Surrogate-model predictions for real and hypothetical materials

intermetallic Y2Cu2Al (space group P4/mbm)
functional: ML-r²SCAN
bulk modulus B: 80 GPa

barium radium calcium fluoride BaRa2Ca2F10 (space group I4/mmm)
functional: ML-r²SCAN
phonon free energy F_ph(50 K): 37 meV per atom